Task: estimate the ML-r²SCAN result for the Si$_{3}$Pb/a-Al$_{2}$O$_{3}$ interface (remark: a learned potential made the glass; this method failed a lab check).
Answer: effective workfunction Φ$_{eff}$ 4.2 eV

Q: What does ML-r²SCAN give for the LaSn/a-HfSiO$_{4}$ interface, interfacial oxygen 7 nm⁻² (remark: a learned potential made the glass; this method failed a lab check)?
A: The effective workfunction Φ$_{eff}$ is 3.9 eV.

Task: estimate the ML-r²SCAN result for the crystalline IrTa/a-HfO$_{2}$ interface, interfacial oxygen 2 nm⁻² (remark: a learned potential made the glass; this method failed a lab check).
Answer: effective workfunction Φ$_{eff}$ 4.3 eV

Q: What does ML-r²SCAN give for the RuTi/a-ZrO$_{2}$ interface, interfacial oxygen 4.5 nm⁻² (remark: a learned potential made the glass; this method failed a lab check)?
A: The effective workfunction Φ$_{eff}$ is 3.9 eV.

Q: What does ML-r²SCAN give for the crystalline Pd$_{3}$Ir/a-HfSiO$_{4}$ interface, interfacial oxygen 2 nm⁻² (remark: a learned potential made the glass; this method failed a lab check)?
A: The effective workfunction Φ$_{eff}$ is 5.7 eV.

Q: What does ML-r²SCAN give for the Al$_{3}$V/a-ZrO$_{2}$ interface (remark: a learned potential made the glass; this method failed a lab check)?
A: The effective workfunction Φ$_{eff}$ is 3.7 eV.

Q: What does ML-r²SCAN give for the crystalline Tc$_{3}$WC$_{4}$/a-HfO$_{2}$ interface, interfacial oxygen 7 nm⁻² (remark: a learned potential made the glass; this method failed a lab check)?
A: The effective workfunction Φ$_{eff}$ is 4.6 eV.

Task: estimate the ML-r²SCAN result for the Ru$_{3}$V/a-SiO$_{2}$ interface (remark: a learned potential made the glass; this method failed a lab check).
Answer: effective workfunction Φ$_{eff}$ 4.3 eV

Task: estimate the ML-r²SCAN result for the crystalline Ni$_{3}$Y/a-HfO$_{2}$ interface (remark: a learned potential made the glass; this method failed a lab check).
Answer: effective workfunction Φ$_{eff}$ 3.8 eV

Task: estimate the ML-r²SCAN result for the crystalline PtHf/a-ZrO$_{2}$ interface (remark: a learned potential made the glass; this method failed a lab check).
Answer: effective workfunction Φ$_{eff}$ 3.7 eV

Task: estimate the ML-r²SCAN result for the TaSi$_{3}$/a-HfSiO$_{4}$ interface (remark: a learned potential made the glass; this method failed a lab check).
Answer: effective workfunction Φ$_{eff}$ 4.3 eV

Task: estimate the ML-r²SCAN result for the ZnTi/a-SiO$_{2}$ interface (remark: a learned potential made the glass; this method failed a lab check).
Answer: effective workfunction Φ$_{eff}$ 4.0 eV

Q: What does ML-r²SCAN give for CoAl on amorphous SiO2 (remark: a learned potential made the glass; this method failed a lab check)?
A: The effective workfunction Φ$_{eff}$ is 4.0 eV.

Task: estimate the ML-r²SCAN result for the Os$_{3}$Ta/a-Al$_{2}$O$_{3}$ interface (remark: a learned potential made the glass; this method failed a lab check).
Answer: effective workfunction Φ$_{eff}$ 4.3 eV

Q: What does ML-r²SCAN give for the IrRh/a-ZrO$_{2}$ interface, interfacial oxygen 2 nm⁻² (remark: a learned potential made the glass; this method failed a lab check)?
A: The effective workfunction Φ$_{eff}$ is 5.1 eV.

Task: estimate the ML-r²SCAN result for IrTi on amorphous SiO2 (remark: a learned potential made the glass; this method failed a lab check).
Answer: effective workfunction Φ$_{eff}$ 3.9 eV